# Predictions of a model fitted to DFT for materials that may not exist

Mg3Rh4F4 in I-43m by ML-DFT (r2SCAN) => states at the Fermi level 0.35 per eV per atom
ZnPd2Ta in I4/mmm by ML-DFT (r2SCAN) => states at the Fermi level 0.51 per eV per atom
Sn2Au2Mg2La in R-3m by ML-DFT (r2SCAN) => states at the Fermi level 0.26 per eV per atom
Hf3Y in Pmmn by ML-DFT (r2SCAN) => states at the Fermi level 0.67 per eV per atom
NiBBi in P2/m by ML-r2SCAN+rVV10 => states at the Fermi level 0.36 per eV per atom
Y3Mg5Zn3Co12Pd in P-4m2 by ML-DFT (r2SCAN) => states at the Fermi level 0.56 per eV per atom
In2AlAu in Amm2 by ML-DFT (r2SCAN) => states at the Fermi level 0.33 per eV per atom
Ag5Au5V2 in C2/m by ML-DFT (r2SCAN) => states at the Fermi level 0.41 per eV per atom
Al3RhAu in Pnma by ML-DFT (r2SCAN) => states at the Fermi level 0.25 per eV per atom
Ca8AuPd3 in P222 by ML-DFT (r2SCAN) => states at the Fermi level 0.48 per eV per atom
La6Y8Co2B18Rh27 in P1 by ML-DFT (r2SCAN) => states at the Fermi level 0.27 per eV per atom
SnMgCa3 in P21/m by ML-DFT (r2SCAN) => states at the Fermi level 0.41 per eV per atom
Ga4NbRhNi2 in R-3m by ML-DFT (r2SCAN) => states at the Fermi level 0.48 per eV per atom
Co2Zr3Si4 in C2/m by ML-DFT (r2SCAN) => states at the Fermi level 0.33 per eV per atom
VZr5 in F-43m by ML-DFT (r2SCAN) => states at the Fermi level 1.0 per eV per atom
Zn5Ir6Ni in Cmmm by ML-DFT (r2SCAN) => states at the Fermi level 0.59 per eV per atom